Surrogate-model predictions

ML-estimated HSE06 run on zinc-blende GaAs, nearest-neighbor pair of Re at a Ga site and a N_As substitution finished: binding energy (positive if they attract) (between neutral defects) = 0.35 eV
ML-estimated HSE06 run on bulk 2H-WS2, N occupying one S site directly beside the Y_W substitutional defect finished: stabilization energy of the pair in N_S(-1) + Y_W(-1) → N_S–Y_W(-2) = -0.02 eV
ML-estimated HSE06 run on HfO2 in Pca21, S_O-Ti_Hf pair finished: binding energy (positive if they attract) (Fermi level at the host's own trapped hole's level) = 0.78 eV
surrogate HSE06 run on bulk 2H-MoS2, substitutional Nb on the Mo sublattice paired with interstitial Mn finished: energy released by the reaction Nb_Mo(-1) + Mn_i(+2) → Nb_Mo–Mn_i(+1) = 0.98 eV